Compound & Theory & Mass per unit volume [g/cm^3] \\
\hline
amorphous Ge43Si10Sb3Te14Se30 & an ML model of a learned potential & 4.6 \\
a-Si-Ta-Y-O-N (cation ratio Si:Ta:Y = 39:38:23, N/(N+O) = 0.4) & an ML model of a learned potential & 5.7 \\
a-Ge–As–S (15 at.% Ge, 26 at.% As and 59 at.% S) & an ML model of a learned potential & 2.8 \\
amorphous Si86Ta14 oxynitride with 15% N & an ML model of a learned potential & 3.1 \\
amorphous Mg41Si32Ti16Al11 oxide & an ML model of a learned potential & 2.9 \\
amorphous As81Al19 oxynitride with 30% N & an ML model of a learned potential & 3.9 \\
amorphous Sc66Sb34 oxide & an ML model of a learned potential & 4.2 \\
a-Ge–Te–S (43 at.% Ge, 7 at.% Te and 50 at.% S) & an ML model of a learned potential & 3.5 \\
a-YSiAlTiO$_{x}$ (Y:Si:Al:Ti = 58:26:8:8) & an ML model of a learned potential & 4.3 \\
amorphous Sb13Ga6Ge5Se76 & an ML model of a learned potential & 4.6 \\
a-MgYTaO$_{x}$ (Mg:Y:Ta = 50:27:23) & an ML model of a learned potential & 5.3 \\
a-Ge–Te–Se (16 at.% Ge, 21 at.% Te and 63 at.% Se) & an ML model of a learned potential & 4.4 \\
a-Si–Sb–Se (13 at.% Si, 22 at.% Sb and 65 at.% Se) & an ML model of a learned potential & 4.3 \\
amorphous Ge32Si33S35 & an ML model of a learned potential & 3.1 \\
amorphous Al48Sc32Si20 oxynitride with 21% N & an ML model of a learned potential & 3.2 \\
a-Si–Sb–Se–S (22 at.% Si, 21 at.% Sb, 29 at.% Se and 28 at.% S) & an ML model of a learned potential & 3.3 \\
a-Ga–Ge–S (10 at.% Ga, 18 at.% Ge and 72 at.% S) & an ML model of a learned potential & 2.5 \\
amorphous Y40Si35Fe25 oxide & an ML model of a learned potential & 4.0 \\
amorphous As19Ta8Te73 & an ML model of a learned potential & 5.6 \\
a-YAlSiTaO$_{x}$ (Y:Al:Si:Ta = 49:36:10:5) & an ML model of a learned potential & 4.4 \\
a-Si–Te–Se (12 at.% Si, 67 at.% Te and 21 at.% Se) & an ML model of a learned potential & 5.0 \\
a-AlSiYO$_{x}$ (Al:Si:Y = 38:35:27) & an ML model of a learned potential & 3.3 \\
amorphous Ge21Sb10Si6Se32Te31 & an ML model of a learned potential & 4.8 \\
amorphous Hf8Si3Se89 & an ML model of a learned potential & 4.2 \\
a-SiAlScO$_{x}$ (Si:Al:Sc = 70:23:7) & an ML model of a learned potential & 2.4 \\
amorphous As54Al46 oxynitride with 22% N & an ML model of a learned potential & 3.7 \\
a-Si-Y-La-O-N (cation ratio Si:Y:La = 69:17:14, N/(N+O) = 0.36) & an ML model of a learned potential & 3.8 \\
a-Si-La-O-N (cation ratio Si:La = 71:29, N/(N+O) = 0.22) & an ML model of a learned potential & 3.8 \\
melt-quenched amorphous 68.7MgO-20.5Al₂O₃-10.8SrO (mol%) & an ML model of a learned potential & 3.1 \\
amorphous As31Ge26Sb14S29 & an ML model of a learned potential & 4.3 \\
a-SiYAlO$_{x}$ (Si:Y:Al = 75:15:10) & an ML model of a learned potential & 2.6 \\
a-Al-Si-Sr-O-N (cation ratio Al:Si:Sr = 49:40:11, N/(N+O) = 0.09) & an ML model of a learned potential & 2.9 \\